| Formula | Space group | Method | Result |
|---|---|---|---|
| Cs3Sr2PaO6 | C2/m, monoclinic | ML-r2SCAN meta-GGA | electronic permittivity by r2SCAN 3.61 |
| KSrBAs4O10 | P3121, trigonal | ML-r2SCAN meta-GGA | electronic permittivity 2.95 |
| Li13As4N10Cl3 | Fm-3m | ML-HSE06 hybrid DFT | electronic permittivity 3.56 |
| InTaO3 | R-3, rhombohedral | ML-r²SCANh | electronic permittivity 4.83 |
| Sr7NiIr2O12 | R32, rhombohedral | ML-PBEsol+U | electronic permittivity 5.98 |
| Ba2SrMo3O12 | P21 | ML-HSE06 hybrid DFT | electronic permittivity 3.19 |
| K2W2Se7 | C2/c, monoclinic | ML-HSE06 hybrid DFT | electronic permittivity 6.21 |
| Y2In4O9 | Pmmn, orthorhombic | ML-r2SCAN meta-GGA | electronic permittivity 4.19 |
| LaYN2 | P3121, trigonal | ML-r2SCAN meta-GGA | electronic permittivity by r2SCAN 7.37 |
| HgZn2S3 | Fdd2 | ML-r2SCAN meta-GGA | electronic permittivity by r2SCAN 6.38 |
| C2H8NCl | P-1, triclinic | ML-r²SCAN and r²SCAN+rVV10 | electronic permittivity 2.50 |
| CuPb2F6·H2O | P-1 | ML-r2SCAN meta-GGA | electronic permittivity by r2SCAN 3.15 |
| Ga2SnTe4 | I422, tetragonal | ML-r2SCAN meta-GGA | electronic permittivity by r2SCAN 14.4 |
| Ca10Cu10SnHgTe2S16 | Fmm2 | ML-HSE06 hybrid DFT | electronic permittivity 6.69 |
| Zr2NbO2N3 | P1, triclinic | ML-r2SCAN meta-GGA | electronic permittivity 7.73 |
| BiYSe3 | P-1, triclinic | ML-HSE06, on the structure from r²SCAN+rVV10 | electronic permittivity in HSE06 8.9 |
| K3PaSi2O8 | P-3m1 | ML-r2SCAN meta-GGA | electronic permittivity 2.93 |
| BaAl2Te4 | P4/nbm, tetragonal | ML-r²SCAN and PBEsol+U | electronic permittivity 6.55 |
| Y2Bi2O7 | P21 | ML-HSE06 hybrid DFT | electronic permittivity 4.71 |
| Mg2Sn19Ge4B14 | R3, rhombohedral | ML-r2SCAN meta-GGA | electronic permittivity 17.0 |
| Li2HfO3 | C2/m | ML-r2SCAN meta-GGA | electronic permittivity 3.63 |
| AcY2MnSe7 | P21, monoclinic | ML-HSE06 hybrid DFT | electronic permittivity 11.0 |
| BeSiAs2 | I-42d, tetragonal | ML-HSEsol | electronic permittivity 9.3 |
| C12H11NO3S2 | P21, monoclinic | ML-HSE06 hybrid DFT | electronic permittivity 2.92 |
| Ac2Pu2O7 | Fd-3m | ML-r²SCAN+U+rVV10 and HSE06 | electronic permittivity 4.27 |
| Cs3ZnH5 | I4/mcm, tetragonal | ML-r2SCAN meta-GGA | electronic permittivity 3.03 |
| Mn3CdTl2O2Cl6 | P-1, triclinic | ML-HSEsol | electronic permittivity 3.71 |
| Sr4CeGa3Ag2F23 | P-1, triclinic | ML-HSE06 hybrid DFT | electronic permittivity 2.44 |
| Ga2TeSe2 | Cmmm, orthorhombic | ML-HSE06 hybrid DFT | electronic permittivity 6.94 |
| LaTm2InS6 | Cmc21, orthorhombic | ML-r2SCAN meta-GGA | electronic permittivity by r2SCAN 6.13 |
| TlGa2BiS5 | P-4m2, tetragonal | ML-HSE06, on the structure from r²SCAN+D4 | electronic permittivity in HSE06 6.79 |
| CsTlEr4Ta2W4O24 | C2, monoclinic | ML-PBE0 | electronic permittivity 3.69 |